Surrogate-model predictions.

Sr2HfS4 (110) (space group Pbam), from the bulk band edges
functional: ML-HSE06
ionization energy: 4.25 eV

SeO2 (-111) (space group P-1), from the bulk band edges
functional: ML-r2SCAN+rVV10
ionization energy: 7.19 eV

MnHfGeO6 (100) (space group P4_2nm), from the bulk band edges
functional: ML-HSE06
ionization energy: 8.77 eV

Mg3Ti5Cd2O10F10 (33-1) (space group Cc), from the bulk band edges
functional: ML-HSE06
ionization energy: 8.58 eV

ZnFe2F8 (space group P21/c), (001) surface, from the bulk band edges
functional: ML-r2SCAN
ionization energy: 10.00 eV

BiFeF6 (0001) (space group R-3), from the bulk band edges
functional: ML-r2SCAN+U
ionization energy: 8.67 eV

HfTi2N4 (11-1) (space group C2/m), from the bulk band edges
functional: ML-r2SCAN
ionization energy: 5.42 eV

Bi2Al4O9 (space group Pbam), (031) surface, from the bulk band edges
functional: ML-HSE06
ionization energy: 6.86 eV

Ni(BrO3)2 (101) (space group P2_1), from the bulk band edges
functional: ML-r2SCAN+U
ionization energy: 7.78 eV

MgNb2Te6 (space group Pbcn), (110) surface, from the bulk band edges
functional: ML-HSE06
ionization energy: 5.19 eV

CuBeGaSe3 (310) (space group C222_1), from the bulk band edges
functional: ML-HSE06
ionization energy: 5.74 eV

LiCuO2 (10-11) (space group R-3m), from the bulk band edges
functional: ML-r2SCAN
ionization energy: 5.70 eV